| Formula | Space group | Method | V/N [Å³/atom] |
|---|---|---|---|
| Ca3MnS4 | Cmcm | ML-r²SCAN+rVV10 | 22 |
| Hg2Si9S20 | P-42m | ML-HSE06 | 25 |